Output of a DFT surrogate for known or invented materials (not first-principles results):

1. LaFe2Ga8 [Pbam]: ML-r²SCAN worst-axis resistivity scaling figure of merit ρ_0 × λ 68 ×10⁻¹⁶ Ω m²
2. BaPt2Sb2 [I4/mmm]: ML-r²SCAN worst-axis resistivity scaling figure of merit ρ_0 × λ 30.4 ×10⁻¹⁶ Ω m²
3. Hf6Mg5Ti4Pt5 [C2221, #20]: ML-r²SCAN worst-axis resistivity scaling figure of merit ρ_0 × λ 54 ×10⁻¹⁶ Ω m²
4. TaAg2Sc [P4/mmm, #123]: ML-r²SCAN worst-axis resistivity scaling figure of merit ρ_0 × λ 15.9 ×10⁻¹⁶ Ω m²
5. La3CuMg2 [Cmmm, #65]: ML-r²SCAN worst-axis resistivity scaling figure of merit ρ_0 × λ 22.6 ×10⁻¹⁶ Ω m²
6. NiRhCu4 [P4/mmm]: ML-r²SCAN worst-axis resistivity scaling figure of merit ρ_0 × λ 11.3 ×10⁻¹⁶ Ω m²
7. Ti2MgGa [P4/mmm, #123]: ML-r²SCAN worst-axis resistivity scaling figure of merit ρ_0 × λ 33.5 ×10⁻¹⁶ Ω m²
8. Eu3Ga2Al4 [C2/m]: ML-r²SCAN worst-axis resistivity scaling figure of merit ρ_0 × λ 37.9 ×10⁻¹⁶ Ω m²